LiCdAl3Sb4 (P-42m) by ML-r²SCAN+rVV10 → mean electron mass 0.3 electron masses
ZnSn2F6 (P-31m) by ML-r²SCAN+rVV10 → mean electron mass 0.7 electron masses
CdBW2O8 (P-1) by ML-r²SCAN+U → mean electron mass 4 electron masses
Rb3La(PO4)2 (P-3m1) by ML-DFT (r2SCAN) → mean electron mass 2.5 electron masses